Within ML-DFT (r2SCAN), intermetallic Ta2MnZn (I4mm, no. 107) is found to have a highest phonon frequency of 288 cm-1.